ML-r2SCAN with hybrid band edges predicts that a-Sc0.8Zr0.2O1.6 on SiGe (remark: a learned potential made the glass; this method failed a lab check) has a conduction band step from SiGe to Sc0.8Zr0.2O1.6 of 1.9 eV.

ML-r²SCAN gives triclinic Y2Cu(SO4)2(TeO3)2 (space group P-1, #2) an estimated E_gap of 1.8 eV.

ML-r2SCAN with HSE06's shift predicts that non-crystalline Sb–Te (4 at.% Sb and 96 at.% Te) (remark: a learned potential made the glass; this method failed a lab check) has an estimated Tauc optical gap of 0.4 eV.

ML-HSE06 predicts that Mg on the Al site (Mg_Al) in cubic Al8As7N (space group F-43m, #216) (remark: further charges may be stable) has an acceptor level (−1/0) above Ev of 0.2 eV.

ML-r2SCAN with HSE06 band edges predicts that Cu2Sb/AlN(0001) (remark: this method failed a lab check) has a Schottky barrier height for electrons of 2.1 eV.

ML-r2SCAN, quasi-harmonic to first order predicts that cubic SrFeS3 (space group Pm-3m, #221) has a r2SCAN-calculated average linear thermal expansivity at T = 300 K of 20 ppm/K.

ML-r²SCAN gives a neutral Al vacancy in AlSiMo2PPd (space group P4/nmm) (Al-rich) an E_form of 1.8 eV.

ML-r2SCAN+rVV10 gives monolayer ZrS2 on Ir(111) an unrelaxed interfacial cleavage energy of 1.7 J m-2.